Approximate values: calculated results with some random noise added.

The approximate r2SCAN functional places the migration barrier along [0 1 0] for In migration by the vacancy mechanism in TiO2 (I41/amd, anatase, on Ti's site, paired with a vacancy of Ti, charge -5) (remark: The guest and the vacancy have formal charges of one sign, so they may repel, and be kept together only by the definition) at 1.84 eV.
Our approximate r2SCAN with HSE06 band edges estimate of the n-type Schottky barrier height for the dizirconium silicide/silicon(001) contact, with Te segregated at the interface (remark: this method failed its lab check) is about 0.19 eV.
If approximate HSE06 is used for a Ge–Be defect pair (Ge_Si–Be_Si) in 4H-SiC (P63mc) (remark: Be_Si–Ge_Si(+1) may not be converged; at or just beyond a band edge in HSE06), the resulting charge-state transition level (0/+1) under the CBM is 3.44 eV.
If you need the grain boundary segregation energy for the lowest-energy site for scandium in molybdenum at 500 K, approximate r2SCAN gives about -1.03 eV.
In the approximate r2SCAN description of a zinc divacancy (V_Zn–V_Zn) in zinc-blende ZnSe (remark: v_Zn–v_Zn can rearrange into a lower defect), the ΔE relative to the closest pair (lowest found, q = -4, d = 5.67 Å) is -0.5 eV.
Approximate HSE06 predicts the charge-state transition level (0/+1) referenced to the VBM for a vacancy–F defect pair (V_Ga–F_O) in beta-Ga2O3 (C2/m) to be 1.47 eV.
Using approximate HSE06, we find that the binding energy of the complex for neutral pair from neutral constituents (energy cost of separating the pair) for a Sc–Li defect pair (Sc_Mg–Li_Mg) in B1 MgO is 6.52 eV.
At the approximate HSE06 level, the partition energy in Si0.75Ge0.25 relative to Si for C incorporated on Ge or Si sites at the boundary between the Si0.75Ge0.25 layer and the underlying Si(110) (at a coverage of 1.19 × 10¹⁴ atoms cm⁻²) (remark: the alloy is an ordered stand-in) is about 0.0 eV.
In approximate r2SCAN, the grain boundary segregation free energy associated with magnesium in copper at 400 K is -0.60 eV.
The approximate PBE0 number for the charge-state transition level (-1/0) referenced to the VBM of C at the O position (C_O) in α-Al2O3 is about 3.73 eV.
Our approximate HSE06 estimate of the binding energy of the complex for (F_O-In_Sn)^{0} from F_O^{+1} + In_Sn^{-1} (energy cost of separating the pair) for an In–F defect pair (In_Sn–F_O) in alpha-SnO (P4/nmm) is about 0.2 eV.
The approximate r2SCAN with hybrid band edges functional places the CBO (insulator minus the semiconductor) for a film of amorphous Zr0.2Si0.8O2 on Ga2AsSb (remark: a learned potential made the glass; this method failed its lab check) at 3.87 eV.
The grain boundary segregation free energy obtained with approximate r2SCAN for Y in Al at 600 K is -0.8 eV.
Result for Ga migration by the vacancy mechanism in Co (P63/mmc, hcp, on Co's site, paired with a vacancy of Co), approximate r2SCAN level, 3D migration energy barrier E_m: 1.27 eV.
As for monolayer ZrS2 on Nb(100) (remark: the sheet didn't stay whole), the unrelaxed work of adhesion with approximate r2SCAN+rVV10 comes out at about 3.01 J m⁻².
For an O–Al defect pair (O_N–Al_Si) in sinoite (Si2N2O), the approximate r2SCAN ΔE relative to the closest pair (lowest found, q = 0, d = 3.47 Å) is about 0.45 eV.
Q: What is the approximate HSE06 charge-state transition level (0/+1) referenced to the VBM for an Al–Al defect pair (Al_Si–Al_Si) in α-quartz SiO2? A: about 0.3 eV.
The short answer is that the approximate HSE06+SOC valence band discontinuity ΔE_v (positive if higher in the first layer) for the junction between Al0.625In0.375As and Ga0.3125In0.6875As, strained to InP (001) is -0.3 eV.
